Estimates, from a fitted model

For each compound: ML-estimated band gap energy [eV]; ML-estimated formation enthalpy [eV/at.]
Sb$_{0.6}$P$_{0.4}$ is 0.82 -0.03
YH$_5$C$_4$SN$_2$O$_7$ (P2$_1$/c, no. 14) is 4.34 -1.18
Rb$_{0.2}$K$_{0.8}$GdTe$_2$ is 2.23 -1.58
TlCdAsS3 is 2.19 -0.43
Pb$_{0.95}$TeSn$_{0.05}$ is 0.25 -0.36
In$_{32}$Pd$_6$S$_{21}$ is 1.08 -0.56
BaLi$_2$SiSe$_4$ is 3.21 -1.43
Ba$_5$Al$_3$GaO$_{10}$F$_2$ is 5.53 -3.33
KSrAs is 1.02 -0.94
TlAl$_{0.75}$In$_{0.25}$S$_2$ is 2.61 -0.90
Zr$_{0.99}$Hf$_{0.01}$S$_3$ (P2$_1$/m, no. 11) is 2.06 -1.61
Na$_3$IrO$_7$ is 1.08 -1.03
BaBiTe$_{2.98}$Se$_{0.02}$ is 0.33 -0.89
Ba$_4$Sn$_3$S$_9$Cl$_2$ is 2.38 -1.60
CaSbO$_2$Br (I4/mmm, no. 139) is 3.56 -2.18
AlCa$_2$O$_5$Tm is 6.01 -3.56